# Values estimated by a neural network for materials that may not exist (not simulated directly)

[ML-r2SCAN] PdGd2O4 (I-42d), (100) surface: ionisation energy = 4.5 eV
[an ML model of a dielectric-dependent hybrid+SOC] Pb0.5Ca0.5TiO3/Ca0.5Sr0.5ZrO3 interface, coherently strained to (001)-oriented BiAl0.5Y0.5O3 (remark: this method failed a lab check): valence band offset Ev(Ca0.5Pb0.5TiO3) − Ev(Sr0.5Ca0.5ZrO3) = 1.8 eV
[ML-r2SCAN] Ga2Pt9V(102) surface (P4/mmm, #123): vacuum work function = 5.0 eV
[ML-r2SCAN] W5Si3 on Ge(110): interface energy E_int = 1.4 J/m2
[ML-r²SCAN and r²SCAN+rVV10] Sb2Sn2Te5 (P-3m1, #164): static dielectric constant ε0 = 204
[ML-r2SCAN] PdS3Si (Pbam, #55): electronic part of the relative permittivity at the r²SCAN level = 6.4
[ML-PBE0] B4CaCrO28Si8Y4 (Fmm2, #42): estimated electronic band gap = 4.1 eV
[ML-HSE06+SOC] In0.1875Al0.6875Ga0.125N/Ga0.4375Al0.5625N interface, coherently strained to (0001)-oriented ZnO (remark: this method failed a lab check): conduction band offset Ec(Al0.5625Ga0.4375N) − Ec(In0.1875Al0.6875Ga0.125N) = 0.4 eV
[ML-r2SCAN] Fe4GaSn3Y2 (P-4m2, #115): estimated electronic band gap = 0.0 eV
[ML-r2SCAN] PdAu2Ru5 (I4/mmm): shear modulus μ = 93 GPa
[ML-RPBE] CrMg6S8(110) surface (Fm-3m, #225): OH adsorption energy using the revised PBE functional of Hammer, Hansen and Nørskov = 0.3 eV
[ML-r²SCAN+rVV10] Hf2La2O5S5Te2V2 (C2/m, #12) (remark: without LO-TO splitting): highest Γ-point phonon frequency = 768 1/cm
[an ML model of the study of a defect (r²SCAN, against HSE06's band edges)] As4CdMgSi2 (I-4, #82), point defect P_Si (remark: further charges may be stable): defect formation energy E_f (EF at midgap, most favorable chemical potentials) = 1.1 eV
[ML-r²SCAN+rVV10 with HSE06 band edges] tetragonal La2O2Te(103)/trigonal SiO2(10-11) heterointerface, lattice match 2: valence band offset Ev(La2O2Te) − Ev(SiO2) = 4.2 eV
[ML-r²SCAN+U] BaMn3O13OsTa2 (C2, #5): conduction-band effective mass = 3 m0
[ML-r²SCAN with HSE06 band edges] Cu2MgS3SeSi (Cm, #8), point defect Gd_Mg, in the growth regime where the defect forms most readily (remark: further charges may be stable): defect formation energy at mid-gap = 1.4 eV